Properties predicted by machine learning (not calculations).

We ran ML-r2SCAN+rVV10 on amorphous Si88B12 oxynitride with 93% N (remark: a learned potential made the glass) and found that its formation energy is -1.2 eV/atom.
When a-Zr0.56Y0.44O1.65N0.087 is calculated with ML-r2SCAN+rVV10 (remark: a learned potential made the glass), the formation energy is -3.6 eV/atom.
When a-As20Te66Ge14 is calculated with ML-r2SCAN+rVV10 (remark: a learned potential made the glass), the formation energy is 0.1 eV/atom.
When a-Mg0.54B0.46O0.941N0.193 is calculated with ML-r2SCAN+rVV10 (remark: a learned potential made the glass), the formation energy is -2.5 eV/atom.
When amorphous Ge43S24Al20Se13 is calculated with ML-r2SCAN+rVV10 (remark: a learned potential made the glass), the formation energy is -0.5 eV/atom.
We ran ML-r2SCAN+rVV10 on amorphous In68Ga20Mg12 oxide (remark: a learned potential made the glass) and found that its formation energy is -1.9 eV/atom.
We ran ML-r2SCAN+rVV10 on amorphous 65.5SiO2–14.9Y2O3–19.5HfO2 (mol%) (remark: a learned potential made the glass) and found that its formation energy is -3.3 eV/atom.
When a-Ge41Sb34Te25 is calculated with ML-r2SCAN+rVV10 (remark: a learned potential made the glass), the formation energy is 0.1 eV/atom.